Values estimated by a neural network for known or invented materials (not first-principles results).

When Cd₃Te₂Cl₂ [I2₁3, #199] is calculated with ML-r2SCAN+rVV10, the mean atomic volume is 30.1 Å^3/atom.
When Ti3Ga10Pd6Se32 [C2/m] is calculated with ML-r2SCAN+rVV10, the mean atomic volume is 23.3 Å^3/atom.